Estimated by a model fitted to DFT

| formula | space group | case | theory | result |
|---|---|---|---|---|
| fluorite CaF2 | - | +1 state of vacancy-assisted Nb on Ca sites (with V_Ca) | surrogate r2SCAN | hopping barrier for long-range diffusion 2.95 eV |
| Si2N2O | Cmc21 | Ru in interstitial configuration carrying total charge +2, orthorhombic | ML-estimated HSE06 | energy barrier for diffusion (excluding formation) 0.98 eV |
| β-Ga2O3 | - | Mo on interstitial sites in charge state +3 | ML-estimated r2SCAN | activation energy for migration 1.46 eV |
| InP | F-43m | Nb migration by the vacancy mechanism, zinc-blende, on In's site, paired with a vacancy of In, charge -1 | ML-r2SCAN | hopping barrier for long-range diffusion 1.76 eV |
| AlAs | F-43m | Al-site Li with an adjacent Al vacancy with charge -5, zinc-blende | ML-estimated r2SCAN | energy barrier for diffusion (excluding formation) 1.69 eV |
| ZnSe | - | As_int in the +3 charge state, zinc-blende | ML-r2SCAN | migration barrier 1.06 eV |
| LaAlO3 | - | Si interstitial in charge state 0, rhombohedral | estimated HSE06 | activation energy for migration 1.33 eV |
| SrTiO3 | - | -1 state of the interstitial P atom, tetragonal | estimated HSE06 | migration barrier 1.25 eV |
| zinc-blende ZnTe | - | Se in interstitial configuration in the +2 charge state | ML-r2SCAN | migration barrier 0.69 eV |
| GeO2 | P3121 | migration of interstitial carbon, α-quartz, charge +4 | surrogate r2SCAN | migration barrier 1.34 eV |
| WS2 | - | 0 state of Sn interstitial, bulk 2H | ML-estimated r2SCAN | migration barrier 1.21 eV |
| zinc-blende GaSb | - | -2 state of Ge interstitial | ML-predicted r2SCAN | migration barrier 0.96 eV |